1. Ca<sub>2</sub>Hf<sub>9</sub>Zn<sub>5</sub>In<sub>6</sub> in P-4m2: ML-DFT (r2SCAN) shear modulus 42.2 GPa
2. CaSn in I4<sub>1</sub>/amd: ML-DFT (r2SCAN) bulk modulus 41.1 GPa
3. SiSeS<sub>3</sub>O<sub>4</sub>F<sub>20</sub>(1-22) surface in P-1: ML-r2SCAN+rVV10 surface energy 0.14 J/m2
4. non-crystalline 72.5GeO<sub>2</sub>-9.9Ta<sub>2</sub>O<sub>5</sub>-17.6TeO<sub>2</sub> (mol%): ML-r2SCAN+rVV10 (remark: a learned potential made the glass) density 4.89 g/cm³
5. CuInO2 in R-3m, Sn on In's site: ML-r2SCAN with HSE06 band edges (remark: further charges may be stable) transition level above valence band (+1/0) 1.60 eV
6. Hf<sub>5</sub>Pt<sub>2</sub>Bi(001) surface in I4/mcm: ML-DFT (r2SCAN) adsorption energy of H by r2SCAN -1.08 eV
7. amorphous Fe64Zr21Al9Ti6 oxide: ML-r2SCAN with HSE06's shift (remark: a learned potential made the glass; this method failed a lab check) estimated Tauc gap 4.06 eV
8. Ba<sub>5</sub>Nb<sub>4</sub>O<sub>15</sub> in P-3c1: ML-DFT (r2SCAN) (remark: without LO-TO splitting) highest zone-center phonon 840 cm-1
9. Ag<sub>2</sub>BeGeO<sub>4</sub> in I-4, evaluated at temperature T = 300 K: ML-DFT (r2SCAN) isotopically pure lattice thermal conductivity 1.61 W/(m K)
10. RhN in F-43m, Rh and N on each other's sites, charge: 0: ML-DFT (r2SCAN) energy to exchange two nearby atoms 4.00 eV
11. non-crystalline 82.1SiO<sub>2</sub>-12.6TiO<sub>2</sub>-5.3Sc<sub>2</sub>O<sub>3</sub> (mol%): an ML model of a learned potential density 2.35 g/cm³
12. Pd<sub>2</sub>AgSb in Fm-3m: ML-DFT (r2SCAN) estimated band gap 0.00 eV